Compound & Theory & Remark & Result \\
\hline
SrxPb1−xTiO3 (x = 0.5)/BaxCa1−xTiO3 (x = 0.5) heterojunction, coherently strained to (001)-oriented NaNbO3 & an ML model of a dielectric-dependent hybrid+SOC & this method failed a lab check & CBO (Ba0.5Ca0.5TiO3 relative to Sr0.5Pb0.5TiO3) -0.09 eV \\
KTaxSb1−xO3 (x = 0.25)/LaInxLu1−xO3 (x = 0.5) heterojunction, coherently strained to (001)-oriented BaSn0.25Ti0.75O3 & an ML model of a dielectric-dependent hybrid+SOC & this method failed a lab check & CBO (LaIn0.5Lu0.5O3 relative to KTa0.25Sb0.75O3) 3.95 eV \\